# Output of a DFT surrogate for materials that may not exist (not calculations)

With ML-r2SCAN meta-GGA, we obtain for Hf3Ag5 (Pbam, No. 55) a mean sound speed of 2.12 km/s.
Calculations on Ba21Gd2Sn6O11 (P-3m1, No. 164) with ML-r2SCAN meta-GGA yield a mean interband ε2 from 800 to 2500 nm of 7.3.
With ML-r2SCAN meta-GGA, we obtain for TiTa3Ni12 (Fmm2, No. 42) a bulk over shear modulus of 2.57.
Calculations on HoIrAl (P-62m, No. 189) with ML-r2SCAN meta-GGA (remark: 4f moments left out) yield a largest atomic moment of 0.094 μB.
Calculations on a (11-20)-oriented trigonal Fe3B7O13I boracite surface (from the bulk band edges) with ML-r²SCAN+U yield an electron affinity of 3.06 eV.
With ML-r2SCAN meta-GGA, we obtain for M-NdTaO4 a mean longitudinal polar phonon of 64.8 meV.
Calculations on MnZn4 (Imma, No. 74) with ML-r2SCAN meta-GGA yield an elastic constant (C33) of 148 GPa.
Calculations on H2Ca(HfO3)2 (R-3m, No. 166) with ML-r2SCAN meta-GGA yield a hole density of states mass of 2.70 m_e.
With ML-r2SCAN meta-GGA, we obtain for YAl3SiO8 (Pnma) a zero point energy of 90 meV/atom.
With ML-r2SCAN meta-GGA, we obtain for Ca(OH)Br (Pmm2, No. 25) a r2SCAN gap without the coupling of 5.18 eV.
With ML-r2SCAN meta-GGA, we obtain for AcPdMg2 (Fm-3m, No. 225) a rms Fermi velocity of 5.26 ×10⁵ m/s.
Calculations on Ir2NAl (I4/mmm) with ML-r2SCAN meta-GGA yield an elastic constant (C33) of 484 GPa.